Learned estimates of DFT results for possibly hypothetical materials (not simulated directly).

When orthorhombic Au2Pt3 (Fdd2) is calculated with ML-DFT (r2SCAN), the absorption of a small sphere in water (400 to 700 nm) is 15.4 μm²/μm³. When tetragonal Cu4Ge3PdSr2 (P-4m2) is calculated with ML-DFT (r2SCAN), the absorption of a small sphere in water (400 to 700 nm) is 25.9 μm²/μm³. We ran ML-DFT (r2SCAN) on monoclinic Au3Pd6Sb (P21/m) and found that its absorption of a small sphere in water (400 to 700 nm) is 19.4 μm²/μm³. We ran ML-DFT (r2SCAN) on hexagonal Ga2Mg3PtRh3 (P-62m) and found that its absorption of a small sphere in water (400 to 700 nm) is 18.7 μm²/μm³. When monoclinic Rh5Sb6 (C2/m) is calculated with ML-DFT (r2SCAN), the absorption of a small sphere in water (400 to 700 nm) is 14.0 μm²/μm³. When rhombohedral Ga3Ru (R-3m) is calculated with ML-DFT (r2SCAN), the absorption of a small sphere in water (400 to 700 nm) is 10.0 μm²/μm³. We ran ML-DFT (r2SCAN) on monoclinic B4Mn3Mo (Pm) and found that its absorption of a small sphere in water (400 to 700 nm) is 12.8 μm²/μm³. When rhombohedral AgPt3Sr4 (R-3m) is calculated with ML-DFT (r2SCAN), the absorption of a small sphere in water (400 to 700 nm) is 21.1 μm²/μm³. When Sc3Ir4Si13 (Pm-3n) is calculated with ML-DFT (r2SCAN), the absorption of a small sphere in water (400 to 700 nm) is 9.7 μm²/μm³. We ran ML-DFT (r2SCAN) on cubic Ga2Ru20Ta3V15 (I-43d) and found that its absorption of a small sphere in water (400 to 700 nm) is 6.81 μm²/μm³. We ran ML-DFT (r2SCAN) on orthorhombic Al3Si2Tm3 (Cmcm) and found that its absorption of a small sphere in water (400 to 700 nm) is 13.3 μm²/μm³. We ran ML-DFT (r2SCAN) on orthorhombic CrIr6Mg5 (Cmmm) and found that its absorption of a small sphere in water (400 to 700 nm) is 14.7 μm²/μm³. We ran ML-DFT (r2SCAN) on tetragonal Ba2MgPd2 (P4/mbm) and found that its absorption of a small sphere in water (400 to 700 nm) is 23.2 μm²/μm³. We ran ML-DFT (r2SCAN) on tetragonal Al3Au14Pd29Si21 (P-4b2) and found that its absorption of a small sphere in water (400 to 700 nm) is 18.0 μm²/μm³. We ran ML-DFT (r2SCAN) on tetragonal CuP14Pb7Ti3Y14 (P4/mbm) and found that its absorption of a small sphere in water (400 to 700 nm) is 12.6 μm²/μm³. When Mg5Ag6Ge (Cmmm) is calculated with ML-DFT (r2SCAN), the absorption of a small sphere in water (400 to 700 nm) is 12.7 μm²/μm³. We ran ML-DFT (r2SCAN) on monoclinic AlCaNi3Zn (P2/m) and found that its absorption of a small sphere in water (400 to 700 nm) is 23.5 μm²/μm³. When tetragonal GaLa2Pd4Pt3 (P-4m2) is calculated with ML-DFT (r2SCAN), the absorption of a small sphere in water (400 to 700 nm) is 15.1 μm²/μm³. We ran ML-DFT (r2SCAN) on triclinic Ga6MnMoSn6TaY10 (P-1) and found that its absorption of a small sphere in water (400 to 700 nm) is 13.7 μm²/μm³. We ran ML-DFT (r2SCAN) on orthorhombic CrFeGeW (Pmm2) and found that its absorption of a small sphere in water (400 to 700 nm) is 9.5 μm²/μm³. We ran ML-DFT (r2SCAN) on orthorhombic B4Cr2Mo (Immm) and found that its absorption of a small sphere in water (400 to 700 nm) is 14.5 μm²/μm³. We ran ML-DFT (r2SCAN) on orthorhombic Au5Pd6Sb (Immm) and found that its absorption of a small sphere in water (400 to 700 nm) is 20.9 μm²/μm³. We ran ML-DFT (r2SCAN) on LaCoC2 (Cc) and found that its absorption of a small sphere in water (400 to 700 nm) is 12.6 μm²/μm³. We ran ML-DFT (r2SCAN) on rhombohedral Fe5Ru3 (R-3m) and found that its absorption of a small sphere in water (400 to 700 nm) is 9.7 μm²/μm³. We ran ML-DFT (r2SCAN) on monoclinic Ca2Co5Si4 (C2/m) and found that its absorption of a small sphere in water (400 to 700 nm) is 19.0 μm²/μm³. When trigonal CaRu2Si2Y (P-3m1) is calculated with ML-DFT (r2SCAN), the absorption of a small sphere in water (400 to 700 nm) is 18.8 μm²/μm³. We ran ML-DFT (r2SCAN) on orthorhombic Ag2Ga7Ni2SiZn3 (Cmm2) and found that its absorption of a small sphere in water (400 to 700 nm) is 10.1 μm²/μm³. We ran ML-DFT (r2SCAN) on tetragonal Ga12Ge7Zr2 (I-42m) and found that its absorption of a small sphere in water (400 to 700 nm) is 7.77 μm²/μm³. When monoclinic Sb2Sn4Zr3 (C2) is calculated with ML-DFT (r2SCAN), the absorption of a small sphere in water (400 to 700 nm) is 10.6 μm²/μm³. We ran ML-DFT (r2SCAN) on SrPt2Ge (P6/mmm) and found that its absorption of a small sphere in water (400 to 700 nm) is 25.8 μm²/μm³. We ran ML-DFT (r2SCAN) on Sc3Ir4Zn (Im-3m) and found that its absorption of a small sphere in water (400 to 700 nm) is 19.0 μm²/μm³. We ran ML-DFT (r2SCAN) on tetragonal Al4CuPd5 (P4/mmm) and found that its absorption of a small sphere in water (400 to 700 nm) is 36.3 μm²/μm³.